Machine-learning estimates, not calculations

ML-predicted HSE run on o-hafnium oxide [#29], nearest-neighbor Ti_{Hf}–H_{i} pair finished: binding energy of the complex for neutral pair from neutral constituents (isolated defects minus complex) = 2.26 eV